Formula & Symmetry & Method & Remark & Result \\
\hline
RbAlBr4 & Pnma & ML-DFT (r2SCAN) & - & hole mass 3.8 m_e \\
a-Nb$_{0.6}$Mn$_{0.4}$O$_{1.4}$N$_{0.6}$/GaN stack & - & ML-r2SCAN with hybrid band edges & a learned potential made the glass; this method failed a lab check & electron barrier 0.39 eV \\